crystal; theory; remark; density [g/cm³]
melt-quenched amorphous Fe70Ti4B26; ML-r2SCAN meta-GGA; a learned potential made the glass; 7.1